Machine-learning estimates, not calculations

Within surrogate HSE06, substitutional Sc on the Hf site in the first coordination shell of Co at an interstitial site in ferroelectric orthorhombic HfO2 (remark: shallow levels aren't counted) is found to have a ε(+3/+2) − E_V of 0.29 eV.
Bi on the C sublattice with K substituting for Si as its nearest neighbour in 3C-SiC was studied in ML-predicted HSE06, where its binding energy evaluated at mid-gap equals 2.32 eV.
Within estimated HSE06 hybrid DFT, tin on a lattice site neighboring vanadium in an interstitial position in Si is found to have a binding energy (positive if they attract) (Sn_Si(0) + vanadium_i(0) → Sn_Si–vanadium_i(0)) of 0.12 eV.